* (100)-oriented CuBe2GaP4 surface [I-4, tetragonal]: ML-r2SCAN specific surface energy 1.03 J m⁻²